Estimates for ideal, clean interfaces

- cubic LaPd3(111)/hexagonal Hf3Al3C5(0001) interface: ML-estimated r²SCAN+rVV10 interfacial work of separation 3.1 J m⁻²